Predictions of a model fitted to DFT (not first-principles results):

When monoclinic Cs1 K1 La1 P3 Rb1 Zn1(10$\bar{1}$) [Pc] is calculated with ML-r2SCAN, the surface energy σ is 0.27 J/m2.

When Si$_{17.1}$La$_{14.3}$Y$_{9.4}$O$_{37.9}$N$_{21.3}$ glass is calculated with an ML model of a learned potential, the density ρ is 4.85 g/cm3.